# Machine-learning estimates for materials that may not exist

With ML-r²SCAN, we obtain for KReF8 (space group P4/nmm) a vibrational free energy F_vib at T = 50 K of 57.2 meV/atom.
Calculations on Mg2Cr4Ga5Ge2C2 (space group P63/mmc) with ML-r²SCAN yield a color coordinate L* of 78.5.
With ML-r²SCAN, we obtain for Ce₃Th₂₁SbAu₈C₇ (space group R3m) a spin polarisation of the current of -10 %.
With ML-r2SCAN+rVV10, we obtain for Sr2Mn2Zn2As2Te3 (space group Pm) a volume of 26.7 Å^3/atom.
Calculations on Cd₆GdRhB₆O₁₈ (space group R-3) with ML-r²SCAN yield a hole eff. mass (ab plane) of 6.4 m_0.
With ML-r2SCAN+rVV10, we obtain for InGe₆BiTe₃Se₆ (space group R3m) a constant-volume specific heat capacity at 298 K of 0.253 J g⁻¹ K⁻¹.
Calculations on PdIrZr₂ (space group P4/mmm) with ML-r²SCAN yield a Pugh ratio (K/G) of 5.31.
With ML-r²SCAN, we obtain for InRuTi (space group I4mm) a Poisson ratio of 0.301.
Calculations on AgInSeS (space group Cc) with ML-r2SCAN shifted to the HSE06 gap yield an energy at which direct absorption first reaches 1 per micrometre of 1.30 eV.
Calculations on CuPtYLa (space group Amm2) with ML-revTPSS yield a D_calc of 8.78 g/cm3.
Calculations on MnGa12Sb2Se18 (space group P21/c) with ML-r²SCAN yield an elastic modulus c66 of 19.3 GPa.
With ML-r²SCAN, we obtain for CaSiAsP (space group Cc) an electronic polarizability of 16.0 Å³ per formula unit.
With ML-r²SCAN, we obtain for Sn₂V₅Ta (space group P-4m2) an unscreened Drude ħω_p of 1.81 eV.
With ML-r²SCAN, we obtain for NiPd4W (space group C2/m) a binding energy per atom relative to free atoms (SOC included) of 4.79 eV/atom.
Calculations on As₂S₃ (space group R-3c) with ML-r²SCAN yield an infrared intensity sum of 1659 km/mol.
Calculations on a (100)-oriented surface of Ca₅TeS₄ (space group I-4m2) (from the bulk band edges) with ML-r2SCAN+rVV10 yield an electron affinity χ of 2.29 eV.